Machine-learning estimates, not calculations

formula & space group & system & method & remark & result \\
\hline
monoclinic HfO2 & P21/c & 1NN complex of Be on the Hf sublattice with W substituting for Hf & estimated HSE06 & - & binding energy (positive if they attract) (Be_Hf(-2) + W_Hf(0) → Be_Hf–W_Hf(-2)) 0.19 eV \\
4H-SiC & - & Bi_Si-F_i pair & ML-HSE06 & - & fixed-charge binding energy (q = +2) -0.24 eV \\
C & Fd-3m & 1NN complex of a vacant C site with K on the C sublattice & surrogate HSE06 & - & binding energy of the neutral pair 10.2 eV \\
theta-Al2O3 & C2/m & missing Al atom paired with interstitial Li & surrogate HSE06 & - & stabilization energy of the pair in v_Al(-1) + Li_i(+1) → v_Al–Li_i(0) 1.86 eV \\
cubic BN & - & Re replacing a B atom beside a C atom occupying a B site & ML-HSE06 & shallow levels aren't counted & depth of the -1/-2 level below the CBM 0.45 eV \\
monoclinic ZrO2 & P21/c & nearest-neighbor pair of a Na_i interstitial and As substituting for Zr & surrogate HSE06 & shallow levels aren't counted & ε(+2/0) measured down from the conduction band edge 2.23 eV \\
wurtzite GaN & P63mc & 1NN complex of a vacancy left by a missing N atom with Te substituting for N & surrogate HSE06 & - & binding energy at E_F = the conduction band's bottom 1.75 eV \\
beta-Si3N4 & P63/m & Hf_Si substitution paired with lanthanum at a silicon site & ML-predicted HSE06 & - & charge-neutral pair binding energy 0.36 eV \\
Cu2O & Pn-3m & Ta in interstitial configuration with charge +2, cuprite & surrogate HSE06 & - & migration energy 0.77 eV \\
wurtzite AlN & - & Sr-on-Al substitution immediately neighbouring Li substituting for Al & ML-HSE06 & - & complex binding energy for total charge 0 1.58 eV \\
hexagonal La2O3 & - & Ge on La's site next to interstitial K & ML-estimated HSE06 & - & binding energy (positive if they attract) (Ge_La(+1) + K_i(+1) → Ge_La–K_i(+2)) 0.43 eV \\
zinc-blende CdTe & - & single Be interstitial next to the As-on-Te substitution & estimated HSE06 & - & equilibrium binding energy at the valence band's top 0.74 eV \\
cubic InP & F-43m & Te at a P site beside Sn substituting for In & ML-estimated HSE06 & shallow levels aren't counted & energy of the +2/0 transition above the valence band top 1.32 eV \\
BAs & F-43m & Au interstitial in charge state +1, zinc-blende & estimated r2SCAN & - & hopping barrier for long-range diffusion 1.16 eV \\
α-quartz SiO2 & P3221 & substitutional As on the Si sublattice paired with a Li atom at an interstitial site & ML-estimated HSE06 & - & complex binding energy with E_F at the conduction band's bottom 0.74 eV \\
ZnTe & F-43m & complex of a Hf_Zn substitution and substitutional S on the Te sublattice & ML-estimated HSE06 & - & binding energy of the +2 complex 0.11 eV \\